All values below are estimates from a machine-learned model of what the named method would give, not calculations or measurements. Some random noise has been added.

Here the work of adhesion (energy per area to part the interface into relaxed surfaces, leaving the impurity where the energy is lower) for an interface holding 12.5 atoms of C per square nanometre between Ag(111) and Zr-ended orthorhombic perovskite-type CaZrO3(010) (remark: this method failed a lab check: a work of adhesion's change between two substrates) is given by ML-r2SCAN+rVV10 as 0.58 J/m².
For a complex of P substituting for Ga and one Ru atom in place of a host Ga atom at nearest-neighbour separation in zinc-blende GaSb (remark: all defects neutral), the defect-pair binding energy at the ML-HSE06 level of theory is 1.0 eV.
ML-HSE06 | an interstitial S atom directly beside one Nb atom in place of a host Zr atom in ZrSiO4 (I41/amd) (remark: all defects neutral) | pairwise binding energy | 4.00 eV
Note on a defect pair in GaP with the Ag_i defect next to a single F interstitial: pair binding strength (energy by which the neutral pair lies below its separate neutral constituents) with ML-HSE06 is about 1.7 eV.
In the ML-HSE06 description of the nearest-neighbour configuration of Ru substituting for Si and the Pd interstitial in SiGe, ordered as zinc blende (the real alloy is random), the binding energy (neutral pair relative to its separate neutral parts, positive if bound) is 1.11 eV.
For interstitial Pt immediately neighbouring the F interstitial in anatase TiO2, the ML-HSE06 defect binding energy (pair and separate parts all uncharged, positive means bound) is about 3.46 eV.
Property: binding energy (drop in energy from two distant neutral defects to one neutral pair); system: substitutional O on the Ge site next to a single H atom replacing Ge in germanium; ML-HSE06 value: 1.6 eV.
In this work, the segregation energy (best interface site versus semiconductor bulk, negative values favour pile-up) for a single Ta interstitial at the interface of WGe2 (MoSi2 type) on Si(111) (remark: an idealized interface) at the ML-r2SCAN level is about -1.9 eV.
Within the ML-r2SCAN approximation, the relaxed separation work (lower of the values for leaving the impurity on the film or on the substrate) for Mg(0001) on ζ-Fe2N-type Mo2C(111) with a sheet density of 2.0e14 H atoms per cm² trapped beneath the film (remark: not checked against measurements) takes the value 2.65 J/m2.
Note on the 1NN complex of an interstitial B atom with Te at a site normally held by O in bixbyite In2O3: pair binding strength (energy by which the neutral pair lies below its separate neutral constituents) with ML-HSE06 is -1.0 eV.
Checked the ML-HSE06 binding energy (energy released when two neutral defects form a neutral pair) for the nearest-neighbour pair of the V_In defect and substitutional P on the O site in crystalline InGaZnO4, with Ga and Zn ordered in rows and got about 5.5 eV.
Entry for Sn(100) on CuAl2-type Ni2B(101) with 1.4e15 atoms/cm² of N between them (remark: not checked against measurements): ML-r2SCAN relaxed adhesion energy (work per area to split the interface, minimized over which surface keeps the impurity) = 0.02 J/m².
